Surrogate-model predictions

[estimated HSE06] bulk hexagonal BN, complex of Cl substituting for N and substitutional N on the B sublattice: pair binding energy for a Fermi level at the conduction band's bottom = 3.96 eV